Machine-learning estimates, not calculations

At the surrogate r2SCAN+rVV10 level, Pm-3n V3Sb(111) on P-62m CaAgP(0001) (remark: this method failed a lab check: work of separation) shows a work of separation per unit area of 1.78 J/m2.
According to surrogate r2SCAN+rVV10, La2BiO2 (103) on a PbI2 (0001) [4H polytype] substrate (remark: this method failed a lab check: work of separation) has a work of separation per unit area of 0.5 J/m2.
At the surrogate r2SCAN+rVV10 level, Nb (100) on a Sc2Te3 (001) substrate (remark: this method failed a lab check: work of separation) shows a work of separation per unit area of 1.63 J/m2.
According to surrogate r2SCAN+rVV10, AuSn (0001) on a Nb3B4 (001) substrate has a work of separation per unit area of 3.15 J/m2.
At the surrogate r2SCAN+rVV10 level, YbIn (110) on a Ga2Se3 (010) substrate (remark: this method failed a lab check: work of separation) shows a work of separation per unit area of 1.58 J/m2.
At the surrogate r2SCAN+rVV10 level, TmAu (110) on a Co2AlSi2 (01-11) substrate shows a work of separation per unit area of 2.79 J/m2.
According to surrogate r2SCAN+rVV10, F-43m YPtSb(100) on P42/mnm SnO2(110) has a work of separation per unit area of 1.89 J/m2.
At the surrogate r2SCAN+rVV10 level, TiTc (111) on a BaF2 (111) substrate (remark: this method failed a lab check: work of separation) shows a work of separation per unit area of 1.41 J/m2.
According to surrogate r2SCAN+rVV10, R-3m KTbS2(0001) on Pnma CaH2(001) has a work of separation per unit area of 0.22 J/m2.
According to surrogate r2SCAN+rVV10, YPt3 (110) on a MoB2 (10-14) substrate has a work of separation per unit area of 4.2 J/m2.
According to surrogate r2SCAN+rVV10, CuAu(101) on KBr(110) (rock salt structure) (remark: this method failed a lab check: a work of adhesion's change between two substrates) has an interface separation energy of 0.52 J/m2.
According to surrogate r2SCAN+rVV10, Pm-3m ScPd3(100) on Fd-3m C(100) (remark: this method failed a lab check: work of separation) has a work of separation per unit area of 4.41 J/m2.
At the surrogate r2SCAN+rVV10 level, Bi (01-12) on an IrSb3 (110) substrate (remark: this method failed a lab check: work of separation) shows a work of separation per unit area of 1.12 J/m2.
At the surrogate r2SCAN+rVV10 level, Sc2C (0001) on a CsCuO (110) substrate (remark: this method failed a lab check: work of separation) shows a work of separation per unit area of 0.45 J/m2.
At the surrogate r2SCAN+rVV10 level, C2/m SrBi2O4(100) on P63/mmc AgAlO2(10-10) shows a work of separation per unit area of 0.39 J/m2.
According to surrogate r2SCAN+rVV10, IrO2 (110) on a NbSe3 (001) substrate has a work of separation per unit area of 1.11 J/m2.